Surrogate-model predictions

ML-predicted r2SCAN+rVV10 run on Fm-3m La(110) on Im-3m Cr(100) finished: separation work = 2.25 J/m^2